Q: What does ML-r2SCAN shifted to the HSE06 gap give for Sr2TaN3 (Cmce)?
A: The index of refraction for c-polarized light (589 nm) is 2.4.

Q: What does ML-r2SCAN shifted to the HSE06 gap give for tetragonal Rb₂ZnGeF₈ (I-4, No. 82)?
A: The index of refraction for c-polarized light (589 nm) is 1.4.

Q: What does ML-r2SCAN shifted to the HSE06 gap give for triclinic La₂WO₆ (P1, No. 1)?
A: The index of refraction for c-polarized light (589 nm) is 2.1.

Task: estimate the ML-r2SCAN+rVV10 shifted to the HSE06 gap result for CeTm2GaGeTe8 (Cc).
Answer: index of refraction for c-polarized light (589 nm) 3.6

Task: estimate the ML-r2SCAN shifted to the HSE06 gap result for orthorhombic K₂RbS₁₂N₉ (Pca2₁, No. 29).
Answer: index of refraction for c-polarized light (589 nm) 2.0

Q: What does ML-r2SCAN shifted to the HSE06 gap give for monoclinic KNbSiO₅ (P2₁/c, No. 14)?
A: The index of refraction for c-polarized light (589 nm) is 1.9.

Q: What does ML-r2SCAN shifted to the HSE06 gap give for rhombohedral Sr₃CdPtO₆ (R-3c, No. 167)?
A: The index of refraction for c-polarized light (589 nm) is 2.2.

Task: estimate the ML-r2SCAN+rVV10 shifted to the HSE06 gap result for LaBrClF (R3m).
Answer: index of refraction for c-polarized light (589 nm) 1.8

Q: What does ML-r2SCAN+rVV10 shifted to the HSE06 gap give for VTe2 (P-6m2)?
A: The index of refraction for c-polarized light (589 nm) is 3.7.

Q: What does ML-r2SCAN+U+rVV10 shifted to the HSE06 gap give for low-temperature CrI₃?
A: The index of refraction for c-polarized light (589 nm) is 2.9.

Q: What does ML-r2SCAN shifted to the HSE06 gap give for triclinic PbTi₇O₁₆ (P1, No. 1)?
A: The index of refraction for c-polarized light (589 nm) is 2.4.

Q: What does ML-r2SCAN shifted to the HSE06 gap give for monoclinic Eu₂HoTaO₆ (P2₁/c, No. 14)?
A: The index of refraction for c-polarized light (589 nm) is 2.4.

Q: What does ML-r2SCAN+U shifted to the HSE06 gap give for orthorhombic TlSr₂GaO₅ (Cmc2₁, No. 36)?
A: The index of refraction for c-polarized light (589 nm) is 2.1.

Q: What does ML-r2SCAN shifted to the HSE06 gap give for orthorhombic K₂GeSeS₂ (Imm2, No. 44)?
A: The index of refraction for c-polarized light (589 nm) is 2.2.

Task: estimate the ML-r2SCAN shifted to the HSE06 gap result for orthorhombic SrLaAgTe₃ (Pnma, No. 62).
Answer: index of refraction for c-polarized light (589 nm) 3.3

Task: estimate the ML-r2SCAN+rVV10 shifted to the HSE06 gap result for rhombohedral MgTb₂Te₄ (R-3m, No. 166).
Answer: index of refraction for c-polarized light (589 nm) 3.2

Task: estimate the ML-r2SCAN shifted to the HSE06 gap result for hexagonal RaSnSi₃O₉ (P-6c2, No. 188).
Answer: index of refraction for c-polarized light (589 nm) 1.6

Q: What does ML-r2SCAN+U shifted to the HSE06 gap give for Ba3Ce2Al2Ti3O15 (Cmmm)?
A: The index of refraction for c-polarized light (589 nm) is 2.2.

Task: estimate the ML-r2SCAN+rVV10 shifted to the HSE06 gap result for orthorhombic C₁₁H₁₂Cl₂Co₂S₂ (Fdd2, No. 43).
Answer: index of refraction for c-polarized light (589 nm) 1.9

Task: estimate the ML-r2SCAN+rVV10 shifted to the HSE06 gap result for hexagonal C₆H₆N₉Ag₃O₃ (P-62c, No. 190).
Answer: index of refraction for c-polarized light (589 nm) 1.9

Task: estimate the ML-r2SCAN shifted to the HSE06 gap result for tetragonal PH₄PdCl₃ (P-4m2, No. 115).
Answer: index of refraction for c-polarized light (589 nm) 2.4

Task: estimate the ML-r2SCAN shifted to the HSE06 gap result for orthorhombic Cs₇Sr₂Ta₄BO₁₇ (Amm2, No. 38).
Answer: index of refraction for c-polarized light (589 nm) 1.9

Q: What does ML-r2SCAN+U shifted to the HSE06 gap give for trigonal AgRaGaF₆ (P-31c, No. 163)?
A: The index of refraction for c-polarized light (589 nm) is 1.5.

Q: What does ML-r2SCAN shifted to the HSE06 gap+SOC give for rhombohedral CsAtBr₂ (R-3m, No. 166)?
A: The index of refraction for c-polarized light (589 nm) is 2.7.

Q: What does ML-r2SCAN shifted to the HSE06 gap give for tetragonal Ca₃Zn(SeO₃)₄ (I4₁/a, No. 88)?
A: The index of refraction for c-polarized light (589 nm) is 1.8.

Task: estimate the ML-r2SCAN+rVV10 shifted to the HSE06 gap result for tetragonal Rb₂AgAuCl₆ (I4/mmm, No. 139).
Answer: index of refraction for c-polarized light (589 nm) 2.0

Task: estimate the ML-r2SCAN shifted to the HSE06 gap result for NaBa2Ge3O6 (Fmmm).
Answer: index of refraction for c-polarized light (589 nm) 2.2

Q: What does ML-r2SCAN shifted to the HSE06 gap give for TlInF3 (I4/mmm)?
A: The index of refraction for c-polarized light (589 nm) is 1.9.

Q: What does ML-r2SCAN shifted to the HSE06 gap give for Ca9La3Mg5Nb7O36 (Pmm2)?
A: The index of refraction for c-polarized light (589 nm) is 2.1.

Task: estimate the ML-r2SCAN+rVV10 shifted to the HSE06 gap result for orthorhombic C₁₁H₁₂Br₂As₂O₂ (Fdd2, No. 43).
Answer: index of refraction for c-polarized light (589 nm) 1.9

Q: What does ML-r2SCAN+rVV10 shifted to the HSE06 gap give for rhombohedral CrCl₂ (R3m, No. 160)?
A: The index of refraction for c-polarized light (589 nm) is 1.9.

Q: What does ML-r2SCAN+U shifted to the HSE06 gap give for SrFeTi(PO4)3 (Pmn21)?
A: The index of refraction for c-polarized light (589 nm) is 1.8.